Within ML-r2SCAN meta-GGA, Fe2 Pd3 V1 (Cmmm) is found to have a plasma energy of 4.23 eV.
Within ML-r2SCAN meta-GGA, Ca2 Ge3 Pt4 Sc1 (P4̄m2) is found to have a plasma energy of 3.46 eV.
Ba2 Mg2 Mo1 (C2/m) was studied in ML-r2SCAN meta-GGA, where its plasma energy equals 2.04 eV.
Bi6 Ca2 Ge1 In1 Rh12 (P1) was studied in ML-r2SCAN meta-GGA, where its plasma energy equals 2.31 eV.
ordered BaGa₀.₅In₀.₅ (P4/mmm) was studied in ML-r2SCAN meta-GGA, where its plasma energy equals 4.18 eV.
Ba2 Ca3 Pt1 Rh2 (P4̄m2) was studied in ML-r2SCAN meta-GGA, where its plasma energy equals 2.38 eV.
Within ML-r2SCAN meta-GGA, Al4 Eu1 Pd6 (P6̄m2) is found to have a plasma energy of 3.43 eV.
Within ML-r2SCAN meta-GGA, Al2 Ir3 La1 O5 Sc3 (P6̄2m) is found to have a plasma energy of 3.62 eV.
Within ML-r2SCAN meta-GGA, Al1 Cu1 Ge1 Mn1 Sc2 (P4/mmm) is found to have a plasma energy of 2.69 eV.
Mg2Au4ZnSn3 (P-4m2) was studied in ML-r2SCAN meta-GGA, where its plasma energy equals 5.83 eV.
Ca1 Rh3 Si2 (C2/m) was studied in ML-r2SCAN meta-GGA, where its plasma energy equals 3.05 eV.
Ag1 Au4 Ge2 Re3 Y5 (R3m) was studied in ML-r2SCAN meta-GGA, where its plasma energy equals 2.26 eV.
N5 W1 Y4 (I4) was studied in ML-r2SCAN meta-GGA, where its intraband plasma energy at the r2SCAN level equals 3.22 eV.
Within ML-r2SCAN+rVV10, Mn3 P4 Ru1 Ti1 (Pmc2₁) is found to have a plasma energy of 1.56 eV.
Within ML-r2SCAN meta-GGA, La4PdSn3 (Pmm2) is found to have a plasma energy of 2.16 eV.
Within ML-r2SCAN meta-GGA, TiMn3As4 (P63/mmc) is found to have a plasma energy of 3.17 eV.
MgPtP2 (P2/m) was studied in ML-r2SCAN meta-GGA, where its plasma energy equals 1.74 eV.
Within ML-r2SCAN meta-GGA, Mn1 Pt1 Zn4 (P4/mmm) is found to have a plasma energy of 5.83 eV.
Rh9 Ta2 Ti1 (P4/mmm) was studied in ML-r2SCAN meta-GGA, where its plasma energy equals 5.24 eV.
Within ML-r2SCAN meta-GGA, Cu1 Mg2 Y3 (P4/mmm) is found to have a plasma energy of 3.54 eV.
Within ML-r2SCAN meta-GGA, Bi1 Ga6 Mg2 Ni1 Yb3 (P1) is found to have a plasma energy of 2.65 eV.
Within ML-r2SCAN meta-GGA, C4 Mo3 Nb1 Ta5 (Cmcm) is found to have a plasma energy of 3.87 eV.
Ir6Al5B2 (P-62m) was studied in ML-r2SCAN meta-GGA, where its plasma energy equals 3.74 eV.
Within ML-r2SCAN meta-GGA, As4 Bi3 Ca3 Ni6 (R3m) is found to have a plasma energy of 2.98 eV.